Provenance: each value below was estimated by a machine-learned model emulating the named method, and none was calculated or measured. Some random noise has been added.

Our ML-hybrid DFT (HSE06) estimate of the binding energy (neutral defects, energy cost of separating the pair) for Pd_Ge–B_i in zincblende Si0.5Ge0.5 (long-range-ordered alloy) is 2.82 eV.
Result for the C–Ti complex (C_Si–Ti_i) in diamond cubic elemental silicon (Fd-3m, #227), ML-hybrid DFT (HSE06) level, binding energy (positive if they attract) (between neutral defects): 0.58 eV.
For the binding energy of the complex (positive if bound) for neutral pair from neutral constituents for the (Ta_Si + Zr_Si) complex in diamond cubic Si (Fd-3m), the ML-hybrid DFT (HSE06) value is 2.3 eV.
The predicted full dissociation energy (cost of separating the cluster into a vacancy and individual dopants, all neutral) for a vacancy whose nearest neighbours include three Mg and one Ga in germanium, using ML-hybrid DFT (HSE06), is 3.9 eV.
The table lists the ML-hybrid DFT (HSE06) binding energy Eb for neutral pair from neutral constituents (> 0 is attractive) for Cl on Ge's site next to interstitial Mn in diamond-cubic Ge (Fd-3m) as 1.48 eV.
For the binding energy (positive if they attract) (between neutral defects) of a defect pair of substitutional Au and substitutional Hf in diamond cubic silicon, ML-hybrid DFT (HSE06) yields 1.0 eV.
The ML-hybrid DFT (HSE06) functional places the association energy (neutral defects, energy released on pairing) for Au on Ge's site next to interstitial Mn in zinc-blende SiGe (F-43m, an ordered alloy) at 1.6 eV.
For an extra Na atom between lattice sites held at a cluster of two Sb substituted next to a vacancy in diamond-cubic germanium (Fd-3m), the attachment energy (one extra neutral interstitial joining a neutral cluster, positive if bound) expected from ML-hybrid DFT (HSE06) is about 1.4 eV.
The ML-hybrid DFT (HSE06) functional places the pair binding energy (energy cost of separating the pair) for neutral defects for F on Ge's site next to interstitial Ru in zinc-blende SiGe (F-43m, an ordered alloy) at about 3.1 eV.
